Summary
MgCu<sub>3</sub>Si<sub>4</sub>O<sub>12</sub>
ML-estimated band gap: 4.31 electron volts
As for Cs2PtO3, its ML-estimated Debye temperature is 160 K.
The ML-estimated melting temperature characteristic of Tl<sub>3</sub>Co is 980 K.
In addition, the ML-estimated hardness of Ti<sub>0.82</sub>Ta<sub>0.09</sub>V<sub>0.01</sub>Al<sub>1.08</sub> is 500 HV.
Similarly, the ML-estimated band gap of YbSiTe3 is 2.63 eV.
Importantly, the ML-estimated average volume per atom of BaSb2Ge3 [P21/c] is 28.3 Å³.
Tl<sub>2</sub>Bi<sub>2</sub>SO<sub>7</sub> (ML-estimated band-gap energy: 3.56 electron volts)
RuSeO<sub>4</sub> has an ML-estimated heat of formation of approximately -0.9 eV per atom.
NdW2Si2Al? ML-estimated Debye temperature is 379 K.
Typical ML-estimated total thermal conductivity of Ba<sub>3</sub>AsP<sub>2</sub>: 0.97 W/(m K)
The ML-estimated Debye θ characteristic of Sm<sub>0.1</sub>La<sub>0.9</sub>Sb<sub>2</sub>Au<sub>0.991</sub> is 196 K.
Subject: Ba<sub>0.51</sub>Sr<sub>0.49</sub>O [Fm-3m, cubic] ML-estimated fundamental gap
Hi, the value is 4.78 eV.
NiPtO3 is associated with an ML-estimated bandgap of 1.59 eV.
fwiw the ML-estimated band gap energy of Ba<sub>3</sub>Nb<sub>5</sub>NO<sub>14</sub> is 2.14 electronvolts
Just to confirm, the room-temperature ML-estimated volume per atom of Ga3Pb2Fe3F19 is 14.34 Å³.
Fe<sub>0.8</sub>Cr<sub>0.2</sub>As<sub>2</sub> has an ML-estimated specific electrical resistance of approximately 259 μΩ cm.